Estimates from a network trained on simulations (not simulated directly)

Task: estimate the ML model of a dielectric-dependent hybrid+SOC result for β-Al0.5In0.25Ga1.25O3/β-AlGaO3 on β-Al0.25Ga1.75O3(−201) (remark: this method failed a lab check).
Answer: conduction band offset of β-AlGaO3 with respect to β-Al0.5In0.25Ga1.25O3 0.6 eV

Q: What does ML-r2SCAN give for Sr2InF7 [P21/c, no. 14]?
A: The predicted band gap Eg is 6.1 eV.

Task: estimate the ML-r²SCAN+rVV10 with HSE06 band edges result for Sr(111) on LaAlO3(10−14) (rhombohedral perovskite structure).
Answer: Schottky barrier Φn 0.7 eV

Task: estimate the ML-r2SCAN result for Sr2ScPt4Mg3 [P-4m2, no. 115].
Answer: E_f -0.9 eV atom⁻¹